| crystal | space group | system | functional | ionization potential (IP) [eV] |
|---|---|---|---|---|
| CuFr2Br2Cl2(221) | #64 | from the bulk band edges | ML-DFT-HSE06 | 6.55 |
| SiB4O8(110) | #9 | from the bulk band edges | ML-DFT-HSE06 | 9.57 |
| FeTl4Mg4La3O16(210) | #1 | from the bulk band edges | ML-DFT-r2SCAN | 5.64 |
| Tl2O(10-14) | #166 | from the bulk band edges | ML-DFT-r2SCAN | 4.37 |
| KGeSb(112) | #62 | from the bulk band edges | ML-DFT-r2SCAN | 3.95 |
| CaBeH2C2F4(11-1) | #1 | from the bulk band edges | ML-r2SCAN+rVV10 | 6.48 |
| HfMn2O4(101) | #55 | from the bulk band edges | ML-DFT-HSE06 | 5.20 |
| Mg4Al6O13 | I-43m | (310) surface, from the bulk band edges | ML-DFT-r2SCAN | 7.05 |
| Ga3AuI2Sb2(112) | #115 | from the bulk band edges | ML-DFT-HSE06 | 4.97 |
| Sr3Al2P4 | C2/c | (110) surface, from the bulk band edges | ML-DFT-r2SCAN | 3.66 |
| ThNH(111) | #129 | from the bulk band edges | ML-DFT-HSE06 | 4.46 |
| FeSr5Si6O18(001) | #2 | from the bulk band edges | ML-DFT-HSE06 | 4.91 |
| Li4TiSiNiO7 | P-1 | (011) surface, from the bulk band edges | ML-DFT-HSE06 | 6.24 |
| alpha-HfNI(001) | - | from the bulk band edges | ML-DFT-HSE06 | 6.10 |
| AuCuSe4(10-1) | #11 | from the bulk band edges | ML-DFT-r2SCAN | 5.11 |
| Mg3Sr4Ge2SbAs5(001) | #2 | from the bulk band edges | ML-r2SCAN+rVV10 | 3.86 |
| BiPdY(100) | #216 | from the bulk band edges | ML-DFT-HSE06 | 3.56 |
| C10H23NOZn(10-1) | #2 | from the bulk band edges | ML-DFT-HSE06 | 5.36 |
| Sc2LaK3P6S21(2-1-12) | #149 | from the bulk band edges | ML-DFT-HSE06 | 6.55 |
| HgCu2Zn4Al2S9(101) | #19 | from the bulk band edges | ML-DFT-HSE06 | 6.27 |
| Ni2O5S(10-1) | #12 | from the bulk band edges | ML-DFT-r2SCAN | 6.76 |
| Zn3P2S8(11-1) | #5 | from the bulk band edges | ML-DFT-r2SCAN | 6.37 |
| V2FeAgO7(-111) | #2 | from the bulk band edges | ML-DFT-r2SCAN | 6.79 |
| K4SiSe4(101) | #137 | from the bulk band edges | ML-r2SCAN+rVV10 | 4.06 |
| ZnS | P3221 | (10-12) surface, from the bulk band edges | ML-DFT-HSE06 | 6.79 |
| NF7C(010) | #8 | from the bulk band edges | ML-DFT-HSE06 | 10.78 |
| BaSr2Ge3S9 | P-1 | (100) surface, from the bulk band edges | ML-DFT-HSE06 | 6.24 |
| MgHg2Se2S | P1 | (10-1) surface, from the bulk band edges | ML-r2SCAN+rVV10 | 5.98 |
| SnSr2O4(110) | #70 | from the bulk band edges | ML-DFT-r2SCAN | 6.03 |
| Mg4Ca3BaF16(001) | #85 | from the bulk band edges | ML-DFT-r2SCAN | 8.39 |
| CaTe | Fm-3m | (210) surface, from the bulk band edges | ML-r2SCAN+rVV10 | 4.84 |
| RhSbS4 | P2/c | (011) surface, from the bulk band edges | ML-DFT-HSE06 | 5.94 |